We used a machine-learned model to estimate what the named method would give for every value below; these are not calculations or measurements. Some random noise has been added.

The estimated HSE06 prediction for the pairing energy (isolated neutral defects minus neutral pair, positive if bound) of a vacancy on the O sublattice and Fe substituting for Al in adjacent positions in the α-Al2O3 lattice is 1.4 eV.
Estimated HSE06 neutral-pair binding energy (positive when the pair is more stable than its separate neutral parts) for one Mn atom in place of a host In atom as a nearest neighbour of a single Sc interstitial in zinc-blende InP: 1.08 eV.
The estimated HSE06 result for the binding energy (separated minus paired, all defects neutral) of a defect pair in quartz-type GeO2 with the C-on-O substitution next to the W_i defect is 4.9 eV.
With exchange and correlation described by estimated HSE06, the neutral binding energy (referenced to the two isolated neutral defects, positive if pairing is favoured) for the nearest-neighbour pair of Al at a site normally held by W and an empty W lattice site in WSe2 (P63/mmc) is about 0.4 eV.
Turning to a complex of the H_O substitutional defect and Pd at an interstitial site at nearest-neighbour separation in Ga2O3 (C2/m), the estimated HSE06 binding energy (neutral pair relative to its separate neutral parts, positive if bound) amounts to 3.4 eV.
The estimated HSE06 result for the pair binding energy of an extra Pt atom between lattice sites and Pt at a site normally held by Sn side by side in litharge-type SnO (remark: all defects neutral) is 0.7 eV.
Here the pair binding strength (energy by which the neutral pair lies below its separate neutral constituents) for As on the La sublattice and the O interstitial on neighbouring sites in LaAlO3 is given by estimated HSE06 as about 3.22 eV.
[estimated HSE06] The defect-pair binding energy (all species neutral, positive for attraction) for a defect pair in CaF2 (Fm-3m) with Bi substituting for Ca next to a single N interstitial is 4.23 eV.
If you need the neutral-pair binding energy for a single Li adatom next to Y on the Te sublattice in monolayer MoTe2, estimated HSE06 gives 1.02 eV.
In the case of the nearest-neighbour pair of an interstitial Fe atom and a single C atom replacing O in GeO2 (P3121), the defect-pair binding energy (all species neutral, positive for attraction) from estimated HSE06 is 4.3 eV.
[estimated HSE06] The neutral-pair binding energy (positive when the pair is more stable than its separate neutral parts) for a defect pair in La2O3 with a vacancy on the La sublattice next to the Au interstitial is 4.39 eV.
Our estimated HSE06 estimate of the binding energy (neutral pair relative to its separate neutral parts, positive if bound) for the F-on-O substitution paired with a single F atom replacing O at nearest-neighbour distance in Sc2O3 (Ia-3) is -0.2 eV.
System: a monovacancy adjacent to a single Ru atom replacing C in diamond (remark: all defects neutral); functional: estimated HSE06; defect-pair binding energy: 6.40 eV.
Within estimated HSE06, the complex binding energy (sum of the two neutral formation energies minus that of the neutral pair) for HfO2 (Pca21) containing an interstitial Co atom and the O_i defect as nearest neighbours comes to 2.22 eV.
We consider a defect pair in HfZrO4 with Na on the Zr sublattice next to the V_Hf defect, for which the estimated HSE06 binding energy (energy released when two neutral defects form a neutral pair) is about -0.1 eV.
The estimated HSE06 value of the pair binding energy for a single Cu interstitial and the Ge_Zn substitutional defect side by side in ZnTe (remark: all defects neutral) is 0.54 eV.
The estimated HSE06 value of the binding energy (energy released when two neutral defects form a neutral pair) for Cl substituting for C and P occupying one Si site on neighbouring sites in 4H-SiC is 1.5 eV.
For the nearest-neighbour configuration of the Nb adatom and a single N adatom in monolayer WS2, the neutral complex binding energy at the estimated HSE06 level of theory is 4.66 eV.
